- trigonal Li3AlS2 in No. 156: ML-DFT-r2SCAN electronic permittivity by r2SCAN 5.64
- K2MgH4(001)/BaMg2As2(0001) stack, fit 3: ML-r²SCAN+rVV10 with HSE06 band edges valence offset (film less substrate) -1.97 eV
- tetragonal Li3Cd2F7 in No. 139: ML-DFT-r2SCAN energy of formation -2.76 eV/atom
- GaAs1−xSbx (x = 0.375)/GaAs1−xSbx (x = 0.9375) heterojunction, coherently strained to (001)-oriented GaSb: ML-HSE06 + spin-orbit coupling (remark: this method failed a lab check) electron barrier from the first layer into the second 0.46 eV
- tetragonal La2Ag2O2TeSe in No. 99, Te-site I (I_Te), growth conditions giving the lowest defect formation energy: ML-r²SCAN with HSE06 band edges (remark: further charges may be stable) formation energy with Fermi level in mid gap 0.96 eV
- rhombohedral Ca4Zn2Ga in No. 166: ML-DFT-r2SCAN predicted band gap 0.00 eV
- monolayer SnS on Pd(100): ML-r²SCAN+rVV10 unrelaxed work of separation 2.48 J/m²
- monoclinic LiYSe2 in No. 6: ML-r²SCAN+rVV10, quasi-harmonic to first order mean linear thermal expansion at 300 K by r2SCAN 17.0 10⁻⁶/K
- BaZn7Pd8F48 in P-1: ML-DFT-r2SCAN shear modulus 24.5 GPa
- tetragonal Zn3Au2 in No. 139: ML-r²SCAN+rVV10, from the Fermi surface mean plasma frequency 8.59 eV
- tetragonal ordered Mg0.4Cd0.6O in No. 119, O-site F (F_O): an ML model of the study of a defect (r²SCAN+rVV10, against HSE06's band edges, with one trapped carrier's self-interaction removed) (remark: further charges may be stable) defect's formation energy in mid-gap, under the growth that favours it -0.84 eV
- monoclinic Mn4IrPtS8 in No. 6: ML-DFT-r2SCAN (remark: without LO-TO splitting) top optical phonon 384 cm-1
- trigonal SrPa2O6 in No. 164, (0001)-oriented surface, from the bulk band edges: ML-DFT-r2SCAN ionization energy 5.21 eV
- orthorhombic V2O5 in No. 63, O-site Cl (Cl_O): ML-r²SCAN+rVV10 with HSE06 band edges (remark: further charges may be stable) transition level above valence band (+1/0) 2.68 eV
- amorphous Ga71Sn29 oxide: an ML model of a learned potential density 4.46 g/cm³
- Hf3Al3C5(0001) deposited on BaCu4S3(011), fit 2: ML-r²SCAN+rVV10 with HSE06 band edges (remark: this method failed a lab check) electron barrier 0.12 eV